Machine-learning estimates, not calculations

Calculations on the complex formed by beryllium substituting for indium and scandium substituting for indium in cubic indium oxide with surrogate HSE06 (remark: shallow levels aren't counted) yield a donor level (+/0) below E_c of 1.64 eV.
Calculations on the complex formed by arsenic substituting for hafnium and a sodium interstitial in o-hafnium oxide (space group Pca21) with ML-HSE06 (remark: shallow levels aren't counted) yield a transition level (0/2−) below E_c of 1.5 eV.
Calculations on the complex formed by a lithium interstitial and a silicon interstitial in silicon with surrogate HSE06 (remark: shallow levels aren't counted) yield a donor level (+/0) below E_c of 0.54 eV.
With ML-predicted HSE06, we obtain for the complex formed by boron substituting for gallium and antimony substituting for gallium in gallium nitride (remark: shallow levels aren't counted) a transition level (2+/0) below E_c of 0.04 eV.
With estimated HSE06, we obtain for the complex formed by a beryllium interstitial and a fluorine interstitial in theta-alumina (remark: shallow levels aren't counted) a transition level (+/−) below E_c of 0.98 eV.
With ML-HSE06, we obtain for the complex formed by silver substituting for molybdenum and a lithium interstitial in 2H-molybdenum disulfide (remark: shallow levels aren't counted) a donor level (+/0) below E_c of 1.43 eV.
Calculations on the complex formed by gallium substituting for titanium and a lithium interstitial in rutile titanium dioxide (space group P42/mnm) with estimated HSE06 (remark: shallow levels aren't counted) yield a donor level (+/0) below E_c of 3.08 eV.
With ML-estimated HSE06, we obtain for the complex formed by nitrogen substituting for oxygen and a sodium interstitial in ordered Hf0.5Zr0.5O2 (space group Pc) (ordered alloy structure) (remark: shallow levels aren't counted) an acceptor level (0/−) below E_c of 0.08 eV.
With ML-predicted HSE06, we obtain for the complex formed by arsenic substituting for oxygen and carbon substituting for tin in rutile tin dioxide (remark: shallow levels aren't counted) an acceptor level (0/−) below E_c of 0.4 eV.
With ML-estimated HSE06, we obtain for the complex formed by germanium substituting for boron and hafnium substituting for boron in h-boron nitride (space group P63/mmc) (remark: shallow levels aren't counted) a double donor level (2+/+) below E_c of 3.34 eV.
Calculations on the complex formed by germanium substituting for silicon and lutetium substituting for silicon in β-silicon nitride with estimated HSE06 (remark: shallow levels aren't counted) yield a donor level (+/0) below E_c of 5.58 eV.
With ML-estimated HSE06, we obtain for the complex formed by nickel substituting for zirconium and a vacancy on the zirconium sublattice in zircon (ZrSiO4) (remark: shallow levels aren't counted) a transition level (5−/6−) below E_c of 3.38 eV.